Estimates from a network trained on simulations for materials that may not exist.

ML-r2SCAN+rVV10 gives Ag2ReCl6 [R-3] (remark: without LO-TO splitting) a highest phonon wavenumber at q = 0 (without LO–TO splitting) of 346 cm⁻¹.